Surrogate-model predictions

- sinoite (Si2N2O), F at a site normally held by N and La at a site normally held by Si side by side: estimated HSE06 (remark: shallow levels aren't counted) transition level below conduction band (+2/+1) 6.48 eV
- α-quartz SiO2, single Fe interstitial in the first coordination shell of Sc at a site normally held by Si: estimated HSE06 (remark: shallow levels aren't counted) E(+1/0) − E_VBM 2.94 eV
- hexagonal GaN, first-neighbour pair formed by La substituting for Ga and the C_Ga substitutional defect: ML-estimated HSE06 (remark: shallow levels aren't counted) +2/+1 thermodynamic level (from VBM) 0.33 eV
- beta-SiC, single N interstitial paired with an extra Cr atom between lattice sites at nearest-neighbour distance: ML-estimated HSE06 binding energy (positive if they attract) (between neutral defects) 2.51 eV
- rock-salt MgO, Cu_Mg-Mn_Mg pair: surrogate HSE06 binding energy of the complex formed via Cu_Mg(-1) + Mn_Mg(-1) → Cu_Mg–Mn_Mg(-2) -0.01 eV
- rutile TiO2, single Sn atom replacing Ti directly beside the Fe-on-Ti substitution: surrogate HSE06 (remark: shallow levels aren't counted) thermodynamic charge transition level (-1/-2) from the valence band 3.14 eV
- Hf0.5Zr0.5O2 in hafnia's polar orthorhombic form, with Hf and Zr in alternate (001) planes, Fe on Zr's site next to Ta on Hf's site: ML-estimated HSE06 binding energy when E_F lies at the conduction band's bottom -0.96 eV
- rhombohedral LaAlO3, nearest-neighbor pair of the La vacancy and the La vacancy: ML-estimated HSE06 binding energy associated with v_La(-2) + v_La(-1) → v_La–v_La(-3) 0.74 eV
- h-BN in P63/mmc, C on B's site next to W on B's site: ML-predicted HSE06 (remark: shallow levels aren't counted) charge transition level (+1/0) below the conduction band minimum 2.1 eV
- monoclinic HfO2, Be-on-Hf substitution and a vacancy on the O sublattice side by side: ML-estimated HSE06 (remark: shallow levels aren't counted) thermodynamic charge transition level (-1/-2) from the valence band 5.04 eV
- m-ZrO2, Lu on Zr's site next to interstitial F: ML-estimated HSE06 (remark: shallow levels aren't counted) location of ε(0/-1) above the valence band edge 1.19 eV
- zinc-blende ZnTe, Ca_Zn-C_i complex: estimated HSE06 defect-pair binding energy for Ca_Zn(0) + C_i(-2) → Ca_Zn–C_i(-2) 0.29 eV